Parameter used for ZnCoAs₂.₈P₁.₂O₁₂ — ML-estimated volume per atom: 12.6 Å³/atom
Parameter used for Pnma Ti₂NiAs₅ — ML-estimated volume per atom: 16.6 Å³/atom
Parameter used for AgAs₇PS₇Cl — ML-estimated volume per atom: 25 Å³/atom
Parameter used for IC₄S₄N₄Cl₂F₆ — ML-estimated volume per atom: 17.6 Å³/atom
Parameter used for MnNi₂S₄ — ML-estimated volume per atom: 16.1 Å³/atom